Estimates for ideal, clean interfaces

P63/mcm Sc5Si3(10-10) on Fm-3m Ir(100) by surrogate r2SCAN+rVV10 → ideal work of separation 5.6 J/m^2
P4₃2₁2 copper(I) sulfide (102) covered by P-3m1 Co₂AlSi₂(0001) by surrogate r2SCAN+rVV10 (remark: this method failed a lab check: work of separation) → ideal work of separation 1.8 J/m^2
Pmmn Ag₃Sn(021) covered by P6₃22 nickel nitride (10-11) by surrogate r2SCAN+rVV10 → ideal work of separation 3 J/m^2
Pm-3m ErMg(111) covered by Pnma palladium monogermanide (101) by surrogate r2SCAN+rVV10 → ideal work of separation 3 J/m^2